formula	space group	system	theory	remark	result
a-Hf0.82Te0.18O2	-	-	ML-r2SCAN with HSE06's shift	a learned potential made the glass; this method failed a lab check	predicted Tauc gap 4.31 eV
SrGe2(BO3)2	P-3	-	ML-r2SCAN+rVV10	-	mean electron mass 1.09 electron masses
Sr2Ta2O7	Fd-3m	neutral O vacancy, O-rich	ML-DFT (r2SCAN)	-	defect formation energy 6.13 eV
film of cubic AlP(110) on monoclinic As2Se3(010)	-	-	ML-r2SCAN+rVV10	this method failed a lab check	work of separation 0.42 J/m²
HfZnGa	P63/mmc	-	ML-DFT (r2SCAN)	-	bulk modulus 127 GPa
ZrO2	Fm-3m	O vacancy, in the growth that favours it most	ML-r2SCAN with HSE06 band edges	further charges may be stable	formation energy with Fermi level in mid gap -1.81 eV
Zr2Ru5AlB2	P4/mbm	-	ML-DFT (r2SCAN)	-	plasma frequency 3.49 eV
Li3PO4(010) (lithiophosphate type) with a Cu(001) overlayer	-	-	ML-r2SCAN+rVV10 with HSE06 band edges	-	electron barrier 4.13 eV
BaZnSn2S6	C2/c	-	ML-r2SCAN and r2SCAN+rVV10	-	static permittivity 11.1
Na2MnV2O7 (001) surface	P-421m	-	ML-r2SCAN+rVV10	-	ionization potential 3.84 eV
Y2O3	Pccn	(110) surface, from the bulk band edges	ML-hybrid DFT (HSE06)	-	ionization potential 5.94 eV
amorphous Ge48Al24Ti15Sr13 oxide	-	-	ML-r2SCAN with HSE06's shift	a learned potential made the glass; this method failed a lab check	predicted Tauc gap 4.71 eV